Source of all values: a machine-learned model estimating the named method's output, not calculations or measurements. Some random noise has been added.

Estimated pairing energy (neutral defects, energy cost of separating the pair) for Br on As's site next to interstitial Nb in CuAu-type InGaAs2 (an ordered alloy) (surrogate hybrid DFT (HSE06)): 0.55 eV.
Here the total binding energy (fully separated minus clustered, neutral charge states throughout) for the SiP2V cluster in diamond-cubic Ge is given by surrogate hybrid DFT (HSE06) as 2.70 eV.
System: HfNi2Si2 on Si(111) with a single hafnium interstitial at the interface (remark: an idealized interface); functional: surrogate DFT (r2SCAN); segregation energy (minimum dopant energy over interface sites minus its energy within the semiconductor): about -3.60 eV.
Note that the surrogate DFT (r2SCAN) interfacial segregation energy (energy at the preferred interface site, taking the semiconductor interior as zero) for interstitial lithium located at the Ge(111)/Li (bcc) boundary (remark: an idealized interface) is about -0.2 eV.
Going by surrogate DFT (r2SCAN), the relaxed separation work for the Ru(0001)/TaN(10-10) (tungsten carbide type) interface with hydrogen at a coverage of 0.20 ML (remark: not checked against measurements) should be 1.6 J m-2.
Based on surrogate hybrid DFT (HSE06), the cluster binding energy (isolated neutral vacancy and dopants minus the neutral cluster) for the vacancy-dopant cluster Al3NV in diamond-cubic Ge (Fd-3m) is estimated at about 3.0 eV.
[surrogate DFT (r2SCAN)] The interfacial dopant segregation energy for beryllium occupying one Si site in the interfacial region of TaPt2 (relaxed from COD 1523693)/Si(100) (remark: an idealized interface) is -2.02 eV.
[surrogate hybrid DFT (HSE06)] The binding energy (positive if they attract) (between neutral defects) for C on Si's site next to Se on O's site in HfSiO4 (I41/amd) is 1.81 eV.
Result for a pair made of a silicon substitutional on gallium and a niobium substitutional on gallium in zinc blende GaSb (F-43m), surrogate hybrid DFT (HSE06) level, binding energy for neutral pair from neutral constituents (energy cost of separating the pair): 0.4 eV.
For Fe on Y's site next to interstitial Co in cubic Y2O3 (Ia-3), the association energy (neutral pair from neutral constituents, positive if bound) expected from surrogate hybrid DFT (HSE06) is 2.78 eV.
